Estimated by a model fitted to DFT

Compound  Space group  Case  Method  Pairing energy for Ti<sub>Hf</sub><sup>0</sup> + Cr<sub>i</sub><sup>+1</sup> → (Ti<sub>Hf</sub>-Cr<sub>i</sub>)<sup>+1</sup> (positive means attraction) [eV]
HfO2  Pca21  Ti on Hf's site next to interstitial Cr  ML-estimated DFT-HSE06  0.55